Approximate values: calculated results with some random noise added.

For vacancy-mediated Se diffusion on the S sublattice in zinc-blende ZnS (F4̄3m, charge state 0) (remark: The r2SCAN search in 64 sites also met a path whose top is at only about 2.9 eV; The lowest form's or the saddle's largest moves, in the smaller cell and then in HSE06, add up to over 0.8 Å, so HSE06's value is less sure), approximate r2SCAN meta-GGA gives the highest saddle-point energy for solute jumps as 2.71 eV.
Approximate r2SCAN+rVV10 with HSE06 band edges conduction-band offset (PtSeS minus WSi₂N₄) for the 2D heterostructure PtSeS/WSi₂N₄: about -1.66 eV.
The value we adopt for the approximate r2SCAN meta-GGA ΔEm for migration in the (0 0 1) plane of La hopping between interstitial positions in anatase titanium dioxide (I4₁/amd, charge state +3) is 1.6 eV.
Modelling carbon substituted for germanium or silicon at the interface of Si₀.₅Ge₀.₅ grown on Si(111) (1.95×10¹⁴ cm⁻²) (remark: the alloy is an ordered stand-in) with approximate r2SCAN meta-GGA, one finds that the relative solute energy in bulk Si₀.₅Ge₀.₅ (solute in bulk Si taken as zero) is 0.03 eV.
Going by approximate r2SCAN (VASP, relaxed, k points: 4), the segregation energy ΔE_seg vs. bulk for the P-doped a-Ti₀.₃₃Si₀.₆₇/Si contact (sample 3, dopant on Si site 1 in plane 4, with 4 Si neighbors) should be -0.5 eV.
At the approximate HSE06 hybrid DFT level, the interstitial site energy in the bulk-like region of Si₀.₇₅Ge₀.₂₅, referenced to the main interfacial site for H (interstitial) at the boundary between the Si₀.₇₅Ge₀.₂₅ layer and the underlying Si(110) (1.19×10¹⁴ cm⁻²) (remark: the alloy is an ordered stand-in) is about 0.0 eV.
Approximate r2SCAN+rVV10 with HSE06 band edges puts the ΦBp for a TmTl(100)/MgO(100) Schottky contact (remark: this method failed a lab check: a barrier's change between two metals on one substrate; 4f levels left out) at about 5.24 eV.
The predicted conduction-band offset (Ge minus Si₀.₂₅Ge₀.₇₅) for the interface of Ge on Si0.25Ge0.75(001) (remark: the alloy is an ordered stand-in), using approximate HSE06 hybrid DFT, is about 0.10 eV.
When a defect pair of P replacing Si and a Si monovacancy in α-quartz silica (P3₂21) (remark: P_Si–v_Si(-1) has rearranged away from the named sites; the host may rearrange around P_Si–v_Si(-1); the host may rearrange around v_Si(-2)) is treated with approximate PBE0, the pairing energy (positive means attraction) for (P_Si–V_Si)⁻ from P_Si⁺ + V_Si²⁻ is about 3.0 eV.
